Machine-learning estimates, not calculations

| Crystal | Method | Remark | Work of separation [J/m2] |
|---|---|---|---|
| TiO2(110) (P4_2/mnm) deposited on monoclinic ZrSe3(001) | surrogate r²SCAN+rVV10 | - | 0.22 |
| cubic Laves phase PrMg2(110) deposited on cubic CsBr(100) | surrogate r²SCAN+rVV10 | this method failed a lab check: work of separation | 0.48 |
| CsCl-type ErMg(100) deposited on cubic NaF(100) | surrogate r²SCAN+rVV10 | this method failed a lab check: work of separation | 0.5 |
| TaC(110) (rock salt type) with a Mg(0001) overlayer | surrogate r²SCAN+rVV10 | this method has passed no lab check, and failed one on pairs that react | 3.01 |